formula & method & remark & static dielectric constant \\
\hline
amorphous B$_{22.9}$Al$_{8.6}$Nb$_{6}$O$_{62.4}$ & ML-DFT (r2SCAN) & a learned potential made the glass & 6.17 \\